Predictions of a model fitted to DFT for possibly hypothetical materials:

compound; symmetry; functional; lowest bulk plasmon energy [eV]
Rh2Ir; R-3m; ML-r²SCAN; 9.5